# Learned estimates of DFT results for materials that may not exist (not simulated directly)

[ML-r²SCAN with HSE06 band edges] KZn2(SmO3)Br2 (space group P-1), N on O's site (remark: further charges may be stable; 4f levels left out): acceptor ionization energy (-/0) = 2.3 eV
[an ML model of the study of a defect (r²SCAN, against HSE06's band edges, with one trapped carrier's self-interaction removed)] cubic double perovskite Sr2AlNbO6, H in an interstitial position (remark: further charges may be stable): E_form (mid-gap Fermi level, growth conditions favoring the defect) = 1.1 eV
[ML-DFT-HSE06] KBa23Bi15O60(SO4) (space group R3m), (11-20) surface, from the bulk band edges: E_vac − E_VBM = 5.3 eV
[ML-DFT-r2SCAN] AlVW2O10 (space group P-4, no. 81): ΔEf = -2.5 eV per atom
[an ML model of a learned potential] a-Ga30.9Mg13.9O45.3N9.9: specific mass = 3.9 g/cm3
[ML-DFT-r2SCAN] Sr5W3O14 (space group Cc, no. 9): effective mass of a hole (m*h) = 9 m_0
[ML-r²SCAN+rVV10] HgCdTe2(100) (P-4m2) [zincblende (110)] grown on LaMg3(110) (Fm-3m) (remark: this method failed a lab check): interface separation energy = 1.6 J m-2
[ML-DFT-PBEsol] MnFeHfN3 (space group Imm2, no. 44): electron-phonon resistivity at 300 K = 79 μΩ-cm
[ML-r²SCAN+rVV10] anti-CdI2-structured diniobium carbide (0001)–gold(001) interface (remark: this method failed a lab check): work of interfacial separation per unit area = 4.2 J m-2
[an ML model of a learned potential] amorphous Si53La39Ti8 oxide: specific mass = 4.1 g/cm3
[ML-r²SCAN with HSE06 band edges] Zr3In contact on silicon(001), with interfacial Sr (remark: this method failed a lab check): barrier height ΦBn = 0.2 eV
[ML-DD-RSH-CAM] Sr2CaSb2 (space group Ibam), Co on Sb's site (remark: further charges may be stable): charge-state transition level (0/+) referenced to the VBM = 0.3 eV
[ML-DFT-r2SCAN] W (space group Im-3m, no. 229), isolated Al solute atom: enthalpy of dissolution of the solute from its elemental form = 0.0 eV
[ML-r²SCAN, quasi-harmonic to first order] C12H4O2S5 (space group P-1, no. 2): average linear CTE at room temperature (r2SCAN) = 20 ppm/K
[ML-DFT-r2SCAN] MnRu5Ga6 (space group Immm, no. 71): orientation-averaged linear expansion coefficient α(300 K) = 10 ppm/K
[ML-HSE06 with spin–orbit coupling] zinc selenide/Al0.5Ga0.5As0.375Sb0.625 interface, pseudomorphic on InP(001) (remark: this method failed a lab check): CBO (second layer − the first layer) = 0.6 eV